ML-r²SCAN+rVV10 predicts that the Re(0001)–YB6(111) interface (remark: this method failed a lab check) has a work of adhesion (lesser of the work of separation and twice the metal surface energy) of 3.10 J/m2. ML-r²SCAN+rVV10 predicts that the Tl(0001)–Li2SiO3(100) interface (remark: this method failed a lab check) has a work of adhesion (lesser of the work of separation and twice the metal surface energy) of 0.333 J/m2.